Estimates, from a fitted model

Each compound, then its ML-estimated Poisson's ratio
Ba0.92Sn4.36Sb7.64Rh4 is 0.28
intermetallic NbTc is 0.30
intermetallic YbZr2V4In3 is 0.28
Pnma NdCrSe3 is 0.27
Ag3IF6 is 0.38
H2Ta3C2O3 is 0.28
magnesium iron oxide Mg1.2Fe1.8O4 is 0.31